Provenance: each value below was estimated by a machine-learned model emulating the named method, and none was calculated or measured. Some random noise has been added.

The defect-pair binding energy (all species neutral, positive for attraction) obtained with estimated HSE06 for the first-neighbour pair formed by Mo at an interstitial site and N occupying one O site in β-Ga2O3 is 4.0 eV.
Next is the 1NN complex of a single Ag atom replacing Al with interstitial S in rhombohedral LaAlO3, where estimated HSE06 puts the pair binding energy (neutral charge states, negative if unbound) at 0.8 eV.
Estimated HSE06 puts the binding energy (drop in energy from two distant neutral defects to one neutral pair) for interstitial C immediately neighbouring the Zn-on-Si substitution in Si at about 2.2 eV.
Applied to the Ni(001)/TiO2-ended BaTiO3(001) (cubic perovskite structure) interface with 1.0e15 atoms/cm² of B (remark: not checked against measurements), estimated r2SCAN gives the relaxed separation energy per unit area as about 1.9 J/m2.
Using estimated HSE06, we find that the binding energy (energy released when two neutral defects form a neutral pair) for interstitial Ta and O at an interstitial site on neighbouring sites in SiGe, ordered as zinc blende (the real alloy is random) is 0.46 eV.
Applied to a single Ta interstitial at the junction of amorphous Al0.6Nd0.4O1.5 and Si(001) (remark: an idealized interface; a learned potential made the glass), estimated r2SCAN gives the bulk-to-interface segregation energy as about 0.03 eV.
For SiC (F-43m) with interstitial Cr sitting right next to one H atom in place of a host C atom, the binding energy (cost of moving the two defects far apart, all species neutral) at the estimated HSE06 level of theory is 4.0 eV.
The entry for one Na atom in an interstitial position at the interface between Lu and Si(111) (remark: an idealized interface) records the estimated r2SCAN segregation energy (negative when the best interface site is more stable than a site inside the semiconductor) as about -0.7 eV.
In the estimated HSE06 description of H substituting for O as a nearest neighbour of one Ag atom in an interstitial position in litharge-type SnO, the neutral-pair binding energy (positive when the pair is more stable than its separate neutral parts) is 0.4 eV.
The binding energy that estimated HSE06 assigns to the nearest-neighbour configuration of the Zr interstitial and one Cd atom in place of a host Al atom in zinc-blende AlAs (remark: all defects neutral) is 2.9 eV.
The neutral-pair binding energy (positive when the pair is more stable than its separate neutral parts) obtained with estimated HSE06 for a single S interstitial as a nearest neighbour of Ge at a site normally held by Si in HfSiO4 (I41/amd) is 0.67 eV.
Checked the estimated r2SCAN segregation energy (energy change on moving the dopant from inside the semiconductor to its most stable interface site) for one N atom in place of a host Ge atom at the interface between Hf2Cu and Ge(001) (remark: an idealized interface) and got -4.5 eV.
